{"formula": "TeRu8Sb4", "sg": "I4/m", "xc": "ML-r2SCAN", "ω_p [eV]": 2.52}
{"formula": "W3Ca2Rb2O12(0001) surface", "sg": "P6_3/m, No. 176", "xc": "ML-r2SCAN", "surface energy per unit area [J m-2]": 0.28}
{"formula": "PdTe2 (0001)/BaB2Se6 (001) interface", "xc": "ML-r2SCAN+rVV10 with HSE06 band edges", "remark": "this method failed a lab check", "n-SBH [eV]": 1.34}
{"formula": "GaSr3Sb3(112) surface", "sg": "Cmce, No. 64", "case": "from the bulk band edges", "xc": "ML-HSE06", "ionisation energy [eV]": 3.68}
{"formula": "Sn0.64In0.28Ga0.08O1.82 glass", "xc": "ML-r2SCAN", "remark": "a learned potential made the glass", "static dielectric constant ε_0": 14.9}
{"formula": "SrCu2O2 (101)/Ca2Si (001)", "xc": "ML-r2SCAN+rVV10 with HSE06 band edges", "valence band step from Ca2Si to SrCu2O2 [eV]": -2.41}
{"formula": "K4Zn7Ca6Sb10", "sg": "R3c", "xc": "ML-HSE06", "predicted energy band gap [eV]": 0.73}
{"formula": "Pd (001)/V2C (111) (ζ-Fe2N type) interface", "xc": "ML-r2SCAN+rVV10", "remark": "this method failed a lab check", "W_sep [J m-2]": 4.25}
{"formula": "RaCaSiO4", "sg": "Pnma", "case": "temperature: 300", "xc": "ML-r2SCAN", "r2SCAN-BTE orientationally averaged lattice thermal conductivity at 300 K in the isotopically pure limit [W m⁻¹ K⁻¹]": 1.88}
{"formula": "CaSr2O3", "sg": "C2/m, No. 12", "xc": "ML-r2SCAN", "remark": "without LO-TO splitting", "maximum zone-center phonon frequency (no LO-TO splitting) [cm-1]": 445}
{"formula": "amorphous Si91Bi9 oxide", "xc": "ML-r2SCAN+rVV10", "remark": "a learned potential made the glass", "formation energy [eV/atom]": -2.87}
{"formula": "amorphous Si80Mg14Bi6 oxide", "xc": "ML-r2SCAN+rVV10", "remark": "a learned potential made the glass", "tensile modulus [GPa]": 66}
{"formula": "SiO1.61N0.26 glass", "xc": "ML-r2SCAN+rVV10", "remark": "a learned potential made the glass", "dens. [g/cm3]": 2.35}
{"formula": "LiFr2SbBr6", "sg": "Fm-3m, No. 225", "xc": "ML-r2SCAN+rVV10", "effective mass of electrons [m0]": 0.49}
{"formula": "junction between Ge and SiGe (68.75% Ge), coherently strained to (110)-oriented Si0.28125Ge0.71875", "xc": "ML-HSE06 + spin-orbit coupling", "remark": "this method failed a lab check", "valence band step from Si0.3125Ge0.6875 to Ge [eV]": 0.32}
{"formula": "Ag2La2O2TeS", "sg": "C2/m, No. 12", "case": "Mg_La center", "xc": "ML-HSE06", "remark": "further charges may be stable", "trap level E_t − E_v (0/-) [eV]": 0.00}
{"formula": "ZnPt3Hf2", "sg": "P-3m1, No. 164", "xc": "ML-r2SCAN", "ω_p [eV]": 4.03}
{"formula": "body-centered cubic molybdenum", "case": "dilute Zn impurity", "xc": "ML-r2SCAN", "solution energy relative to the elemental solute [eV]": 0.47}
{"formula": "ordered Mg0.25Cd0.75Te", "sg": "P-43m, No. 215", "case": "H_i center, under the most favorable growth conditions for the defect", "xc": "ML-r2SCAN+rVV10 with HSE06 band edges", "remark": "further charges may be stable", "defect formation energy at mid-gap [eV]": 2.05}
{"formula": "BiCuY4", "sg": "P2_1/m, No. 11", "xc": "ML-r2SCAN", "G [GPa]": 26.4}
{"formula": "I4122 CdAs2(110) on P42/mnm SnO2(110)", "xc": "ML-r2SCAN+rVV10", "remark": "this method failed a lab check", "W_sep [J m-2]": 1.01}
{"formula": "ZrO2-La2O3-SiO2 glass (26.5 mol% SiO2 and 20.5 mol% La2O3, balance ZrO2)", "xc": "ML-r2SCAN", "remark": "a learned potential made the glass", "static dielectric constant ε_0": 19.3}
{"formula": "Ra3ScCO3F7", "sg": "Cmcm, No. 63", "case": "Ra–Sc antisite pair, charge: 0", "xc": "ML-r2SCAN", "site-exchange energy for two neighboring atoms [eV]": 2.79}
{"formula": "BGa7O12(110) surface", "sg": "P-1, No. 2", "case": "from the bulk band edges", "xc": "ML-r2SCAN", "ionisation energy [eV]": 7.36}